Predictions of a model fitted to DFT for real and hypothetical materials (not calculations)

Calculations on a Ga6 Mn1(221) slab (#63) with ML-PBEsol yield a surface energy of 0.96 J/m². With ML-r2SCAN, we obtain for a Mo4 Ni3 Rh1(310) slab (#140) a surface energy of 2.83 J/m². Calculations on the (11-1) surface of AgFeW2O8 (P2/c) with ML-r2SCAN+U yield a surface energy of 0.57 J/m². With ML-r2SCAN+rVV10, we obtain for an As1 Ge31 Mo1 S7 Se24(31-1) slab (#8) a surface energy of 0.38 J/m². With ML-r2SCAN, we obtain for the (321) surface of Nb6PtGe (Pm-3) a surface energy of 2.37 J/m². Calculations on an Ag2 Be9 O10(101) slab (#115) with ML-r2SCAN yield a surface energy of 1.31 J/m². Calculations on an O1 Pd2 Ti3 W1(210) slab (#227) with ML-r2SCAN yield a surface energy of 2.27 J/m². Calculations on a Ba1 Bi2 Sn2(105) slab (#139) with ML-r2SCAN+rVV10 yield a surface energy of 0.41 J/m². Calculations on an In4 Mg1 Pd2(102) slab (#123) with ML-r2SCAN yield a surface energy of 0.84 J/m². With ML-r2SCAN, we obtain for an In2 Ta1(100) slab (#221) a surface energy of 0.88 J/m². Calculations on an Ac8 C1 Ge5 O26 Sr2(010) slab (#1) with ML-r2SCAN yield a surface energy of 0.97 J/m². Calculations on a Sn3 Ta1 Ti4(10-11) slab (#166) with ML-r2SCAN yield a surface energy of 1.58 J/m². Calculations on an Ag1 Al7 Bi1 Cu15 K8 Li32(110) slab (#81) with ML-r2SCAN yield a surface energy of 0.41 J/m². With ML-r2SCAN, we obtain for an As1 Ga1 Pd2(010) slab (#31) a surface energy of 1.04 J/m². Calculations on a Ta1 Ti1 W1(31-1) slab (#12) with ML-r2SCAN+rVV10 yield a surface energy of 2.98 J/m². With ML-r2SCAN, we obtain for a N5 Ru2 Zr8(0001) slab (#164) a surface energy of 1.86 J/m². Calculations on a Mg1 O7 Si2 Zr1(130) slab (#79) with ML-r2SCAN yield a surface energy of 1.36 J/m². Calculations on a F6 K2 Li1 Rh1(111) slab (#225) with ML-r2SCAN yield a surface energy of 0.49 J/m². With ML-r2SCAN, we obtain for a Ca6 I5 N5 Ni4(010) slab (#69) a surface energy of 0.26 J/m². With ML-r2SCAN, we obtain for the (112) surface of YPdGa2Cu4 (P4/mmm) a surface energy of 1.31 J/m². Calculations on a Fe2 Hf3 Si3(130) slab (#63) with ML-r2SCAN yield a surface energy of 2.06 J/m². With ML-r2SCAN, we obtain for an As2 Ge1(001) slab (#26) a surface energy of 0.06 J/m². With ML-r2SCAN, we obtain for an Al1 Ga2 La9 Nb2 P21 Ti1(100) slab (#14) a surface energy of 0.89 J/m². With ML-r2SCAN, we obtain for the (20-21) surface of Zr3Os3SiP2 (P-62m) a surface energy of 2.12 J/m².